Pt2CuAsSe4 (I-4) by ML-r2SCAN+rVV10 => predicted Eg 0.00 eV
ThCeSr2P4 (P2/m) by ML-DFT-HSE06 => predicted Eg 1.02 eV